Neural-network predictions (not simulated directly)

With ML-r2SCAN+rVV10, we obtain for Ba5Sn5Te6Se6 [P-1, No. 2] a hydrostatic pressure coefficient of the energy gap of -70 meV/GPa.

Calculations on the ZnTe/Zn0.0625Mg0.9375Se0.5Te0.5 interface on Zn0.625Cd0.375Se(001) with ML-HSE06 with spin–orbit coupling yield a predicted bandgap of Zn0.0625Mg0.9375Se0.5Te0.5 of 2.51 eV.

With ML-r2SCAN+rVV10, we obtain for P4/nmm ZrSiSe(001) on Fm-3m Ar(100) a shortest interatomic distance across the interface of 3.78 angstrom.

Calculations on Sc3Mo6Ru2C [Immm, No. 71] with ML-r²SCAN yield a bulk-to-shear modulus ratio of 2.33.

With ML-r2SCAN with HSE06's shift, we obtain for amorphous BaO-SiO2-TiO2 (molar ratio 56:36:8) (remark: a learned potential made the glass; this method failed a lab check) a real part of the refractive index at 633 nm of 1.760.

With ML-r²SCAN, we obtain for Na2SrSiO5 [P6_3mc, No. 186] a cohesive energy per atom of 4.93 eV atom⁻¹.

Calculations on RbCr2PF2 [C2/m, No. 12] with ML-r2SCAN shifted to the HSE06 gap yield a threshold energy for direct absorption of 1 per micrometer of 1.76 eV.

With ML-r2SCAN+rVV10 and r2SCAN, we obtain for Sr4BiPTe [I4mm, No. 107] a largest longitudinal piezoelectric stress constant of 0.29 C/m².